Estimates, from a fitted model

Columns: ML-estimated Debye temperature [K]; ML-estimated fusion temperature [K]; ML-estimated formation enthalpy [eV/atom]; ML-estimated total thermal conductivity [W m⁻¹ K⁻¹]; ML-estimated bulk modulus B [GPa]
As$_2$Ba$_2$CuNi$_2$O$_2$: 257 1472 -1.34 6.0 74
Ru$_4$Cu$_3$YO$_{12}$: 489 1554 -1.39 5.4 227
As2S0.15O2.85: 254 631 -1.30 1.85 21.1
Sn$_2$LaCo: 260 1499 -0.57 12.8 79
NdNb3S6: 359 1951 -1.57 3.31 97
LuCuSe4: 222 1194 -0.92 1.38 57
Ce2Re3B5: 358 2278 -0.56 9.1 210
InCe$_2$H$_6$: 320 1160 -0.54 3.32 54
LaAl$_2$Ir$_2$: 236 1992 -0.88 21.7 141
Im-3 Ba0.92Ni4Sb8.1Sn3.9: 263 1077 -0.31 14.1 79
F: 157 78.0 -0.22 2.33 4.01
Sr(GaO)2: 336 1357 -2.00 5.7 69
Ni$_3$In$_4$La$_3$: 224 1244 -0.49 9.8 67
PInGe: 314 1074 -0.24 14.9 68
IrScSi$_3$: 399 1683 -0.75 17.0 150
SrH$_3$: 395 1077 -0.45 3.98 38.5